Learned estimates of DFT results for known or invented materials (not simulated directly)

We ran ML-r2SCAN on amorphous SiO2/HfO2 with an oxide layer of 75% Sm and 25% Po (remark: a learned potential made the glass; this method failed a lab check; the HfO2 is largely crystalline) and found that its ΔVT is -0.734 V.
We ran ML-r2SCAN on LaZrNi2 in Amm2, no. 38 and found that its plasma energy ħω_p is 3.82 eV.
We ran ML-r2SCAN+rVV10 with HSE06 band edges on P63/mmc Ti3Al(0001) on P41212 TeO2(110) (remark: this method failed a lab check) and found that its electron barrier height is 1.64 eV.
When ML α-In2Se3 (tetrahedral In down)/Ti3C2Cl2 is calculated with ML-r2SCAN+rVV10, the Wad (unrelaxed) is 0.22 J m-2.